Estimated by a model fitted to DFT

Compound	Symmetry	System	Theory	Remark	Result
zinc-blende Si0.5Ge0.5	F-43m, cubic	P_Ge-F_Ge pair, ordered alloy phase	ML-predicted HSE	shallow levels aren't counted	charge-state transition level (-/0) referenced to the VBM 1.03 eV
calcium fluoride (CaF2)	Fm-3m, cubic	Na_Ca-Be_Ca pair	ML-estimated HSE	shallow levels aren't counted	charge-state transition level (3-/2-) referenced to the VBM 9.16 eV
wurtzite gallium(III) nitride	P6_3mc, hexagonal	complex of vanadium at an interstitial site and oxygen replacing nitrogen	ML-HSE	shallow levels aren't counted	charge-state transition level (3+/4+) referenced to the VBM 0.59 eV
rhombohedral perovskite LAO	-	Ti_Al-Ga_Al pair	ML-predicted HSE	shallow levels aren't counted	charge-state transition level (+/2+) referenced to the VBM 0.03 eV
alpha-aluminum oxide	R-3c, rhombohedral	Ni_i-H_i pair	ML-estimated HSE	shallow levels aren't counted	charge-state transition level (-/+) referenced to the VBM 5.6 eV
monoclinic hafnia	-	Sc_Hf-Re_Hf pair	ML-estimated HSE	shallow levels aren't counted	charge-state transition level (-/0) referenced to the VBM 3.95 eV
2H-tungsten diselenide	-	Sr_W-Ag_W pair	ML-predicted HSE	shallow levels aren't counted	charge-state transition level (-/0) referenced to the VBM 0.51 eV
zinc-blende gallium(III) phosphide	F-43m, cubic	Va_P-Fe_Ga pair	ML-HSE	shallow levels aren't counted	charge-state transition level (0/2+) referenced to the VBM 0.4 eV